Estimates for ideal, clean interfaces

We ran ML-estimated r2SCAN+rVV10 on a film of AgGaS2 (101) on PbS (100) and found that its interface separation energy is 0.47 J/m2.
When a film of CaTe (100) on Y6WO12 (01-12) is calculated with ML-estimated r2SCAN+rVV10, the interface separation energy is 0.93 J/m2.
We ran ML-estimated r2SCAN+rVV10 on a film of MoP2 (111) on SrTl (110) and found that its interface separation energy is 1.78 J/m2.
When a film of YGa2 (11-20) on PtTe2 (0001) is calculated with ML-estimated r2SCAN+rVV10, the interface separation energy is 1.13 J/m2.
We ran ML-estimated r2SCAN+rVV10 on a film of MgMoN2 (10-10) on ZnO (11-20) and found that its interface separation energy is 1.13 J/m2.
We ran ML-estimated r2SCAN+rVV10 on a film of Ga7Te10 (01-12) on t-ZrO2 (100) and found that its interface separation energy is 0.7 J/m2.
We ran ML-estimated r2SCAN+rVV10 on a film of Zr5Te6 (10-10) on SrZn2P2 (0001) (remark: this method failed a lab check: work of separation) and found that its interface separation energy is 0.64 J/m2.
When a film of Pd (100) on KPrO2 (10-14) is calculated with ML-estimated r2SCAN+rVV10 (remark: this method failed a lab check: work of separation), the interface separation energy is 1.2 J/m2.
We ran ML-estimated r2SCAN+rVV10 on a film of KHoS2 (10-14) on Cu2HgSiTe4 (110) and found that its interface separation energy is 0.48 J/m2.
When a film of Cr (100) on Cu2ZnSiS4 (010) is calculated with ML-estimated r2SCAN+rVV10 (remark: this method failed a lab check: work of separation), the interface separation energy is 1.45 J/m2.
When a film of MoN (11-20) on FeCo (110) is calculated with ML-estimated r2SCAN+rVV10, the interface separation energy is 3.65 J/m2.
We ran ML-estimated r2SCAN+rVV10 on a film of Ru4Si3 (001) on PtS (110) (remark: this method failed a lab check: work of separation) and found that its interface separation energy is 2.65 J/m2.
We ran ML-estimated r2SCAN+rVV10 on a film of HfB12 (100) on TiW (100) [bcc (100)] and found that its interface separation energy is 5.84 J/m2.
When Fm-3m Co(111) on P63/mmc Li3As(10-11) is calculated with ML-estimated r2SCAN+rVV10 (remark: this method failed a lab check: work of separation), the interface separation energy is 1.61 J/m2.
We ran ML-estimated r2SCAN+rVV10 on a film of tetragonal YSi2 (001) on ScGe (001) and found that its interface separation energy is 1.8 J/m2.
When a film of Ti2C (100) on Cu2CdSiTe4 (001) is calculated with ML-estimated r2SCAN+rVV10 (remark: this method failed a lab check: work of separation), the interface separation energy is 1.77 J/m2.
We ran ML-estimated r2SCAN+rVV10 on a film of ZrNi3 (10-10) on Pr (0001) and found that its interface separation energy is 3.24 J/m2.
When a film of CoF2 (100) on BiGaO3 (001) is calculated with ML-estimated r2SCAN+rVV10, the interface separation energy is 0.83 J/m2.
We ran ML-estimated r2SCAN+rVV10 on Fd-3m LuRh2(110) on I-42m NiSi3P4(102) (remark: this method failed a lab check: work of separation) and found that its interface separation energy is 3.21 J/m2.
When a film of Zr5Ge3 (10-10) on AlAs (110) is calculated with ML-estimated r2SCAN+rVV10 (remark: this method failed a lab check: work of separation), the interface separation energy is 2.39 J/m2.
We ran ML-estimated r2SCAN+rVV10 on Fm-3m NbN(100) on Pa-3 MgSe2(100) (remark: this method failed a lab check: work of separation) and found that its interface separation energy is 1.01 J/m2.
When a film of YGe3 (010) on Rh2S3 (100) is calculated with ML-estimated r2SCAN+rVV10 (remark: this method failed a lab check: work of separation), the interface separation energy is 2.8 J/m2.
When a film of NiB (010) on BaMoO3 (111) is calculated with ML-estimated r2SCAN+rVV10, the interface separation energy is 2.81 J/m2.
We ran ML-estimated r2SCAN+rVV10 on Pm-3m HfRu(110) on P63/m Si3N4(10-10) (remark: this method failed a lab check: work of separation) and found that its interface separation energy is 3.7 J/m2.
We ran ML-estimated r2SCAN+rVV10 on Zn (0001) in contact with Pd2Si (0001) (remark: this method has passed no lab check, and failed one on pairs that react) and found that its work of interfacial separation per unit area is 2.09 J/m2.
We ran ML-estimated r2SCAN+rVV10 on a film of PdF4 (010) on SrTiO3 (100) and found that its interface separation energy is 1.88 J/m2.
We ran ML-estimated r2SCAN+rVV10 on P63/mmc Ta2AlC(0001) on P-31c Ti3O(10-11) and found that its interface separation energy is 4.5 J/m2.
We ran ML-estimated r2SCAN+rVV10 on a film of Ru4Si3 (010) on Cu (111) and found that its interface separation energy is 3.52 J/m2.
We ran ML-estimated r2SCAN+rVV10 on a film of FeAl6 (001) on TcP3 (100) (remark: this method failed a lab check: work of separation) and found that its interface separation energy is 2.22 J/m2.
We ran ML-estimated r2SCAN+rVV10 on a film of SrF2 (110) on orthorhombic SrZrO3 (001) and found that its interface separation energy is 0.93 J/m2.
We ran ML-estimated r2SCAN+rVV10 on Pm-3m Cu3Au(110) on P3221 SiO2(10-10) (remark: this method failed a lab check: work of separation) and found that its interface separation energy is 1.97 J/m2.
We ran ML-estimated r2SCAN+rVV10 on a film of RuAl2 (111) on BaMg2Bi2 (10-11) and found that its interface separation energy is 1.41 J/m2.